Estimates for ideal, clean interfaces

{"formula": "interface between Pt(111) and anti-CdI2-type Nb2C(0001)", "xc": "ML-predicted r²SCAN+rVV10", "remark": "this method has passed no lab check, and failed one on pairs that react", "separation work [J m⁻²]": 5.98}
{"formula": "Ru7B3(10-10)/hexagonal CdSe(11-20) junction", "xc": "ML-predicted r²SCAN+rVV10", "remark": "this method failed a lab check: work of separation", "ideal work of separation (W_sep) [J m⁻²]": 1.79}
{"formula": "Fd-3m LuRh2(110) on R-3c Ga2O3(01-12)", "xc": "ML-predicted r²SCAN+rVV10", "remark": "this method failed a lab check: work of separation", "ideal work of separation (W_sep) [J m⁻²]": 2.57}
{"formula": "TiSi2(010) [Cmcm]/ScPt3(100) junction", "xc": "ML-predicted r²SCAN+rVV10", "ideal work of separation (W_sep) [J m⁻²]": 4.32}
{"formula": "Fm-3m Au(111) on Fm-3m RbCl(100)", "xc": "ML-predicted r²SCAN+rVV10", "remark": "this method failed a lab check: work of separation", "ideal work of separation (W_sep) [J m⁻²]": 0.4}
{"formula": "In(101) on V-ended V3Si(001) (A15 structure)", "xc": "ML-predicted r²SCAN+rVV10", "remark": "this method has passed no lab check, and failed one on pairs that react", "separation work [J m⁻²]": 2.42}
{"formula": "SnO(001)/LiTaO3(11-20) junction", "xc": "ML-predicted r²SCAN+rVV10", "ideal work of separation (W_sep) [J m⁻²]": 0.46}
{"formula": "interface between In(101) and MnP-type PdSi(011)", "xc": "ML-predicted r²SCAN+rVV10", "remark": "this method has passed no lab check, and failed one on pairs that react", "separation work [J m⁻²]": 1.64}
{"formula": "Ibam Ba2ZnBi2(010) on P-421m AgYTe2(001)", "xc": "ML-predicted r²SCAN+rVV10", "ideal work of separation (W_sep) [J m⁻²]": 0.67}
{"formula": "Nb3Si(100)/PdCu3(100) junction", "xc": "ML-predicted r²SCAN+rVV10", "ideal work of separation (W_sep) [J m⁻²]": 3.74}
{"formula": "PtSe2(0001)/PdF4(110) junction", "xc": "ML-predicted r²SCAN+rVV10", "remark": "this method failed a lab check: work of separation", "ideal work of separation (W_sep) [J m⁻²]": 0.66}
{"formula": "Cr2AlC(0001)/LiGa(110) junction", "xc": "ML-predicted r²SCAN+rVV10", "ideal work of separation (W_sep) [J m⁻²]": 3.22}
{"formula": "Pmc21 ScAlN2(010) [wurtzite (10-10)] on Fm-3m PbF2(110)", "xc": "ML-predicted r²SCAN+rVV10", "ideal work of separation (W_sep) [J m⁻²]": 1.66}
{"formula": "NiSb(10-10)/Ca2ZnN2(110) junction", "xc": "ML-predicted r²SCAN+rVV10", "remark": "this method failed a lab check: work of separation", "ideal work of separation (W_sep) [J m⁻²]": 0.77}
{"formula": "CuSe2(010)/PtS(110) junction", "xc": "ML-predicted r²SCAN+rVV10", "remark": "this method failed a lab check: work of separation", "ideal work of separation (W_sep) [J m⁻²]": 1.16}
{"formula": "YPtSb(100)/InBr(010) junction", "xc": "ML-predicted r²SCAN+rVV10", "ideal work of separation (W_sep) [J m⁻²]": 0.88}